Rough figures, taken from calculations and perturbed at random

* bcc W, Ta_W–V_W complex: approximate r2SCAN energy barrier for diffusion (excluding formation) (in all three dimensions) 1.54 eV
* Al2O3, Zr_i in charge state +2, θ-phase: approximate r2SCAN hopping barrier for long-range diffusion (along [0 0 1]) 2.22 eV
* zinc-blende AlAs, Se_As–V_As pair carrying total charge -2: approximate HSE06 migration barrier (in all three dimensions) 2.67 eV
* cubic BN, Ta interstitial in charge state +2, unpaired electrons: 1: approximate r2SCAN energy barrier for diffusion (excluding formation) (in all three dimensions) 2.21 eV